Estimates for ideal, clean interfaces

Task: estimate the ML-estimated r2SCAN+rVV10 result for orthorhombic RuGa2 (010) covered by hexagonal BaAg5 (10-10) (remark: this method failed a lab check: work of separation).
Answer: work of separation 2.13 J/m²

Task: estimate the ML-estimated r2SCAN+rVV10 result for tetragonal Cu2CdSiTe4 (001) covered by cubic YPd3 (100) (remark: this method failed a lab check: work of separation).
Answer: work of separation 1.68 J/m²

Task: estimate the ML-estimated r2SCAN+rVV10 result for cubic YZn (111) covered by hexagonal ZrNi3 (10-10).
Answer: work of separation 3.52 J/m²

Q: What does ML-estimated r2SCAN+rVV10 give for hexagonal Na3As (0001) covered by cubic YZn (110) (remark: this method failed a lab check: work of separation)?
A: The work of separation is 0.78 J/m².

Task: estimate the ML-estimated r2SCAN+rVV10 result for trigonal ZrS2 (0001) covered by cubic CoSi2 (111) (remark: this method failed a lab check: work of separation).
Answer: work of separation 0.62 J/m²

Task: estimate the ML-estimated r2SCAN+rVV10 result for rhombohedral Pt2Te3 (0001) covered by cubic HoTl (111).
Answer: work of separation 1.59 J/m²

Task: estimate the ML-estimated r2SCAN+rVV10 result for orthorhombic Ca2Ge (001) covered by tetragonal Ba2ZrS4 (001).
Answer: work of separation 0.88 J/m²

Task: estimate the ML-estimated r2SCAN+rVV10 result for I4/mcm Fe2B(211) on P42/mnm RuO2(110).
Answer: work of separation 2.54 J/m²

Task: estimate the ML-estimated r2SCAN+rVV10 result for monoclinic NiPS3 (001) covered by hexagonal BaAg5 (0001) (remark: this method failed a lab check: work of separation).
Answer: work of separation 0.87 J/m²

Task: estimate the ML-estimated r2SCAN+rVV10 result for cubic AlAs (100) covered by cubic LaPt2 (110) (remark: this method failed a lab check: work of separation).
Answer: work of separation 2.24 J/m²

Q: What does ML-estimated r2SCAN+rVV10 give for hexagonal Cr2AlC (0001) covered by W (110) (Im-3m)?
A: The work of separation is 5.85 J/m².

Task: estimate the ML-estimated r2SCAN+rVV10 result for rhombohedral Ga2O3 (01-12) covered by hexagonal NbGe2 (10-11) (remark: this method failed a lab check: work of separation).
Answer: work of separation 1.47 J/m²